Predictions of a model fitted to DFT (not calculations):

1. non-crystalline germanium-silicon-tellurium-selenium (23 at.% Ge, 10 at.% Si, 33 at.% Te and 34 at.% Se): ML-r²SCAN+D3 (remark: a learned potential made the glass) form. energy -0.11 eV/atom
2. amorphous Ge17Si22As7Se33S21: ML-r²SCAN+D3 (remark: a learned potential made the glass) form. energy -0.30 eV/atom
3. non-crystalline Al22.4La8.9Y3.9Ta3.5O61.4: ML-r2SCAN (remark: a learned potential made the glass) form. energy -3.34 eV/atom
4. amorphous As53Se47: ML-r²SCAN+D3 (remark: a learned potential made the glass) form. energy 0.02 eV/atom
5. amorphous Y52Al29Si19 oxide: ML-r2SCAN (remark: a learned potential made the glass) form. energy -3.45 eV/atom
6. amorphous Al63Si19Ta18 oxide: ML-r2SCAN (remark: a learned potential made the glass) form. energy -3.04 eV/atom
7. non-crystalline AsS3: ML-r²SCAN+D3 (remark: a learned potential made the glass) form. energy 0.00 eV/atom
8. amorphous As11Sb13Se59S17: ML-r²SCAN+D3 (remark: a learned potential made the glass) form. energy -0.02 eV/atom
9. non-crystalline Sn22.9Si7.7La4.6O58.3N6.5: ML-r2SCAN (remark: a learned potential made the glass) form. energy -2.21 eV/atom
10. non-crystalline germanium-selenium-sulfur (30 at.% Ge, 51 at.% Se and 19 at.% S): ML-r²SCAN+D3 (remark: a learned potential made the glass) form. energy -0.19 eV/atom
11. non-crystalline germanium-arsenic-tellurium-selenium (20 at.% Ge, 37 at.% As, 10 at.% Te and 33 at.% Se): ML-r²SCAN+D3 (remark: a learned potential made the glass) form. energy -0.01 eV/atom
12. non-crystalline Si19.4Y15.8Sc4.4O42.9N17.5: ML-r2SCAN (remark: a learned potential made the glass) form. energy -2.79 eV/atom